Surrogate-model predictions

## polar orthorhombic HfO2, Ta_Hf-W_Hf complex
estimated HSE06 results
remark: shallow levels aren't counted
transition level above valence band (+1/0): 4.59 eV

## wurtzite AlN, nearest-neighbour pair of Ta at a site normally held by Al and Ga at a site normally held by N
ML-predicted HSE06 results
binding energy (positive if they attract) (Ga_N(+1) + Ta_Al(+2) → Ga_N–Ta_Al(+3)): -0.29 eV

## bixbyite In2O3, Mo at an In site paired with W on the In site
ML-HSE06 results
binding energy (positive if they attract) (Mo_In(+3) + W_In(+3) → Mo_In–W_In(+6)): -2.61 eV

## 4H-SiC, F_C-Pd_Si pair
ML-estimated HSE06 results
remark: shallow levels aren't counted
transition level above valence band (+1/0): 1.66 eV

## diamond, Fe interstitial carrying total charge +2
ML-estimated HSE06 results
kinetic barrier to long-range diffusion: 2.5 eV

## wurtzite GaN (space group P63mc), N atom occupying a Ga site next to a Ga vacancy
surrogate HSE06 results
binding energy for N_Ga(0) + v_Ga(-3) → N_Ga–v_Ga(-3): 0.96 eV

## β-Ga2O3 (space group C2/m), Hf-on-Ga substitution and one P atom in place of a host Ga atom on neighbouring sites
ML-HSE06 results
remark: shallow levels aren't counted
+3/+1 ionization level above the VBM: 3.24 eV

## theta-Al2O3, complex of Si replacing an O atom and a Li interstitial
ML-estimated HSE06 results
remark: shallow levels aren't counted
0/-1 thermodynamic level (from VBM): 4.34 eV

## wurtzite ZnO, V_O-Ni_i complex
surrogate HSE06 results
binding energy (positive if they attract) (between neutral defects): 0.53 eV

## α-quartz SiO2 (space group P3221), Cd in place of one Si atom next to interstitial K
ML-HSE06 results
charge-neutral pair binding energy: 7.45 eV

## rutile SnO2 (space group P42/mnm), 1NN complex of substitutional Sr on the Sn site with the Cr_i defect
ML-estimated HSE06 results
remark: shallow levels aren't counted
transition level above valence band (+2/+1): 0.36 eV

## monoclinic ZrO2, first-neighbour pair formed by the As_O substitutional defect and K occupying one Zr site
estimated HSE06 results
remark: shallow levels aren't counted
+2/0 charge-state transition energy above the VBM: 2.39 eV

## Si, vacancy-mediated Cu_Si (V_Si partner), q = 0, diamond-cubic
ML-predicted HSE06 results
migration barrier: 1.12 eV

## ZB GaAs, sulfur atom occupying an arsenic site beside a phosphorus atom occupying an arsenic site
surrogate HSE06 results
binding energy (positive if they attract) (between neutral defects): -0.01 eV

## hafnon, HfSiO4, Ti_Hf substitutional defect and one Be atom in place of a host Hf atom on neighbouring sites
ML-predicted HSE06 results
neutral complex dissociation energy: 0.33 eV

## HfZrO4 (space group Pc), complex of a Zn atom occupying a Zr site and a F atom at an interstitial site, an ordered alloy
surrogate HSE06 results
binding energy for all-neutral constituents: 1.16 eV